interface of In$_{0.1875}$Al$_{0.5625}$Ga$_{0.25}$P with GaAsP (P content 31.25%), strained to GaAs (110) / ML-HSE06 with spin–orbit coupling (remark: this method failed a lab check) / conduction band lineup (GaAs$_{0.6875}$P$_{0.3125}$ measured from In$_{0.1875}$Al$_{0.5625}$Ga$_{0.25}$P): 0.01 eV
triclinic Cd$_{2}$Pb$_{3}$Se$_{5}$ (P-1, No. 2), (001) facet, from the bulk band edges / ML-HSE06 / ionization potential (IP): 5.10 eV
Zr6AgAs2 (P-62m) / ML-r²SCAN / formation energy from the elements: -0.66 eV/atom
rhombohedral H$_{2}$SeTl$_{2}$ (R-3m, No. 166) / ML-r2SCAN+rVV10 / conduction-band effective mass: 0.236 mₑ
monoclinic H$_{18}$N$_{2}$O$_{4}$S$_{13}$ (Cc, No. 9) / ML-r2SCAN+rVV10 / formation energy from the elements: -0.40 eV/atom
orthorhombic Ho$_{2}$MoNa$_{4}$O$_{16}$P$_{2}$W (Ibca, No. 73) / ML-r²SCAN / m$_{h}$*: 16.2 mₑ
crystalline IrNb gate on a-ZrO$_{2}$ / ML-r²SCAN (remark: a learned potential made the glass; this method failed a lab check) / EWF: 4.07 eV
triclinic As$_{2}$La$_{3}$O$_{3}$PS$_{6}$ (P-1, No. 2) / ML-HSE06 / predicted band gap: 2.77 eV
monoclinic AlAs$_{4}$CsSi$_{2}$ (P2, No. 3) / ML-r²SCAN / formation energy from the elements: -0.36 eV/atom
Ho4Zn3Sn2Te8S4 (Cm), (31-1) surface / ML-r2SCAN+rVV10 / specific surface energy: 0.47 J/m^2
hexagonal B$_{2}$HPt$_{8}$Sr (P6/mmm, No. 191) / ML-r²SCAN / plasma frequency ω$_{p}$: 4.60 eV
AlGaSb$_{2}$(110)/Hf$_{3}$Ge$_{2}$ interface / ML-r²SCAN / interface energy E$_{int}$: 0.88 J/m^2